Learned estimates of DFT results for known or invented materials (not simulated directly)

- SrY3CoSi5Pt2 (I-4): ML-DFT-r2SCAN plasma energy 2.2 eV
- In0.125Ga0.875As/Al0.875Ga0.125As0.9375P0.0625 on GaAs(001): ML-HSE06 + SOC (remark: this method failed a lab check) valence band step from Al0.875Ga0.125As0.9375P0.0625 to In0.125Ga0.875As 0.6 eV
- YGd2O4Cl (P4/mmm): ML-DFT-r2SCAN estimated VBM–CBM gap 3.8 eV
- amorphous Ta72Zr13B10W5: ML-DFT-r2SCAN (remark: a learned potential made the glass; the modulus is about 15% above a fully relaxed glass's) Young's modulus E 139 GPa